NiCr2TiS6 (R3), at 300 K / ML-r2SCAN+U / k_L (no isotope scattering) 6.5 W/m·K
KErCr₂O₈ (P-1, no. 2), at 300 kelvin / ML-DFT (r2SCAN) / k_L (no isotope scattering) 1.21 W/m·K
AgBSe2 (P-1), at 300 K / ML-r2SCAN+rVV10 / k_L (no isotope scattering) 0.69 W/m·K
Ce₂HfVO₈ (Pnc2, no. 30) / ML-DFT (r2SCAN) / isotropic average of the lattice thermal conductivity tensor at room temperature without isotopic disorder (phonon Boltzmann equation, r2SCAN meta-GGA) 3.8 W/m·K
SrPd₂S₃ (Immm, no. 71) / ML-DFT (r2SCAN) / isotropic average of the lattice thermal conductivity tensor at room temperature without isotopic disorder (phonon Boltzmann equation, r2SCAN meta-GGA) 2.13 W/m·K
ordered Cd₀.₈Zn₀.₂S (R3m, no. 160) / ML-r2SCAN+rVV10 / isotropic average of the lattice thermal conductivity tensor at room temperature without isotopic disorder (phonon Boltzmann equation, r2SCAN meta-GGA) 7.4 W/m·K
ordered Mg₀.₂Cd₀.₄Hg₀.₄S (Pbcn, no. 60), at 300 kelvin / ML-r2SCAN+rVV10 / k_L (no isotope scattering) 0.80 W/m·K
Gd₄YN₅ (I4, no. 79), at 300 kelvin / ML-DFT (r2SCAN) / k_L (no isotope scattering) 8.1 W/m·K
Tb₂OSF₂ (P6₃/m, no. 176), at 300 kelvin / ML-DFT (r2SCAN) / k_L (no isotope scattering) 3.9 W/m·K
Cs₂Ba₂SbAsO₆ (P2₁, no. 4), temperature: 300 / ML-DFT (r2SCAN) / isotropic average of the lattice thermal conductivity tensor at room temperature without isotopic disorder (phonon Boltzmann equation, r2SCAN meta-GGA) 0.50 W/m·K
ordered K₀.₆RbNa₀.₄Pt (P6₃/mmc, no. 194), temperature: 300 / ML-DFT (r2SCAN) / isotropic average of the lattice thermal conductivity tensor at room temperature without isotopic disorder (phonon Boltzmann equation, r2SCAN meta-GGA) 0.54 W/m·K
Mg2PbSiP4 (I-4) / ML-DFT (r2SCAN) / isotropic average of the lattice thermal conductivity tensor at room temperature without isotopic disorder (phonon Boltzmann equation, r2SCAN meta-GGA) 12.7 W/m·K
Rb₄CrSe₄ (Amm2, no. 38) / ML-r2SCAN+rVV10 / isotropic average of the lattice thermal conductivity tensor at room temperature without isotopic disorder (phonon Boltzmann equation, r2SCAN meta-GGA) 0.41 W/m·K
Cs₃La₂YSe₆ (C2/m, no. 12), temperature: 300 / ML-r2SCAN+rVV10 / isotropic average of the lattice thermal conductivity tensor at room temperature without isotopic disorder (phonon Boltzmann equation, r2SCAN meta-GGA) 1.85 W/m·K
MnCr₂TiSe₆ (R3, no. 146), at 300 kelvin / ML-r2SCAN+rVV10 / k_L (no isotope scattering) 4.4 W/m·K
CaLu₂SnRh₂O₈ (R-3, no. 148) / ML-DFT (r2SCAN) / isotropic average of the lattice thermal conductivity tensor at room temperature without isotopic disorder (phonon Boltzmann equation, r2SCAN meta-GGA) 7.3 W/m·K
Al₂V₃GaO₁₂ (P6₂22, no. 180), at 300 kelvin / ML-DFT (r2SCAN) / k_L (no isotope scattering) 2.84 W/m·K
ZnMg₂F₆ (C2/m, no. 12), at 300 kelvin / ML-DFT (r2SCAN) / k_L (no isotope scattering) 6.2 W/m·K
Cs3Gd(PO4)2 (P21), at 300 K / ML-DFT (r2SCAN) / k_L (no isotope scattering) 0.65 W/m·K
La₃CdAlS₇ (P6₃, no. 173), at 300 kelvin / ML-DFT (r2SCAN) / k_L (no isotope scattering) 1.55 W/m·K
AuInSe₂ (R3c, no. 161) / ML-r2SCAN+rVV10 / isotropic average of the lattice thermal conductivity tensor at room temperature without isotopic disorder (phonon Boltzmann equation, r2SCAN meta-GGA) 1.61 W/m·K
GaBi₃Sb₁₂S₂₄ (Cc, no. 9), at 300 kelvin / ML-DFT (r2SCAN) / k_L (no isotope scattering) 0.60 W/m·K
Li2WO4 (P-1), at 300 K / ML-DFT (r2SCAN) / k_L (no isotope scattering) 2.99 W/m·K
Ga₃O₃(AsO₄) (R3m, no. 160), at 300 kelvin / ML-DFT (r2SCAN) / k_L (no isotope scattering) 5.0 W/m·K